Learned estimates of DFT results:

Compound & Symmetry & Theory & Smallest vertical gap relative to the band gap Eg, both from DD-r2SCANH [eV] \\
\hline
Sb(Se3)Cl4 & P2_1/c, no. 14 & ML-DD-r2SCANH with spin-orbit coupling & 0.026 \\